crystal; symmetry; system; functional; remark; result
Fm-3m CsH(100) on Pnma GeS(001); -; -; ML-r2SCAN+rVV10; this method failed a lab check; work of separation 0.34 J/m²
6H-SiC(000-1)/La5Si3 interface; -; -; ML-r2SCAN with HSE06 band edges; this method failed a lab check; electron barrier 1.79 eV
film of orthorhombic Ag3Sn(100) on rhombohedral RbTbS2(10-11); -; -; ML-r2SCAN+rVV10 with HSE06 band edges; "this method failed a lab check; 4f levels left out"; electron barrier 0.92 eV
Br5 Cs2 F1 Pa1; I4mm; B_F; ML-r2SCAN with HSE06 band edges; further charges may be stable; transition level above valence band (0/-1) 2.19 eV
P4/mmm CoPt(001) on Fm-3m HoS(100); -; -; ML-r2SCAN+rVV10; this method failed a lab check; work of separation 2.87 J/m²
C1 S1 Se1 Y3; Immm; (011)-oriented surface; ML-DFT (r2SCAN); -; work function 3.18 eV
orthorhombic InBr(110)/monoclinic LaTaO4(100) interface; -; -; ML-r2SCAN+rVV10 with HSE06 band edges; -; valence offset (film less substrate) 3.20 eV
Hf1 O4 Pb1; P21; V_O; ML-DD-RSH-CAM; further charges may be stable; transition level above valence band (+1/0) 2.52 eV
Cu1 Fr1 Li2 S2; P-1; -; ML-r2SCAN+rVV10; -; hole mass 1.54 m_e
Co1 Cu2 Se4 Sn1; I-42m; -; ML-HSE06+D3; -; formation energy -0.37 eV per atom
aluminum containing dissolved manganese at 450 kelvin; -; -; ML-DFT (r2SCAN); -; free energy of segregation to grain boundaries -0.10 eV
Ag3 Ga2 In1 S6; I-4; (001)-oriented surface; ML-DFT (r2SCAN); -; surface energy 0.57 J/m²
glassy 33.3La2O3-38.7TiO2-28BaO (mol%); -; -; ML-r2SCAN with HSE06's shift; "a learned potential made the glass; this method failed a lab check"; estimated Tauc gap 4.72 eV
B6 O12 Po1; R-3; -; ML-hybrid DFT (HSE06); -; electronic permittivity 2.91
Ca2 Sb2 Zn1; Cmc21; Sb vacancy diffusion, path: the easiest; ML-HSE06 on a learned potential's paths; -; migration barrier 1.05 eV
As1 Au3 Ca2; Fmmm; -; ML-DFT (r2SCAN); -; plasma frequency 3.61 eV